Estimates for ideal, clean interfaces

Q: What does ML-estimated r2SCAN+rVV10 give for Pm-3m Ca3SnO(110) on Pmmm KAuO2(011)?
A: The work of separation W_sep is 1.2 J m⁻².